Approximate values: calculated results with some random noise added.

Question: For a complex of a germanium-on-silicon substitution and hydrogen at an interstitial site in β-silicon nitride, what is the binding energy (positive if they attract) (Ge_Si(0) + H_i(-1) → Ge_Si–H_i(-1)) in approximate r²SCAN? Answer: about 1.11 eV.
For the valence band offset (In0.5Ga0.5As less InP) of the In0.5Ga0.5As-on-InP(001) heterointerface, approximate HSE06 yields 0.4 eV.
For a complex of a carbon-on-silicon substitution and hydrogen at an interstitial site in alpha-quartz silicon dioxide (P3221), approximate HSE06 gives the binding energy (positive if they attract) (between neutral defects) as 2.02 eV.
The approximate HSE06 number for the binding energy (positive if they attract) (between neutral defects) of a complex of a silicon-on-aluminum substitution and a missing nitrogen atom in wurtzite aluminum nitride is about 1.9 eV.
Evaluating the segregation energy (from the interior of Al0.25Ga0.75As) for manganese substituted for aluminum or gallium at the interface between Al0.25Ga0.75As and the GaAs(001) substrate (1.56×10¹⁴ per cm²) with approximate r²SCAN gives about -0.05 eV.
Applied to a Σ3(112) twin boundary in Mo with O occupying interstitial position 1, approximate r²SCAN (Ansatz, on a learned potential's structure, mesh ang: 32) gives the segregation energy per defect as about -1.9 eV.
For the migration barrier (in all three dimensions) of Br migration by the interstitial mechanism in In2O3 (Ia-3, bixbyite, charge +1), approximate r²SCAN yields about 1.2 eV.
Here the binding energy (positive if they attract) (Bi_Ge(+1) + S_Ge(0) → Bi_Ge–S_Ge(+1)) for a complex of substitutional bismuth and substitutional sulfur in diamond-cubic germanium (Fd-3m) is given by approximate HSE06 as 1.32 eV.
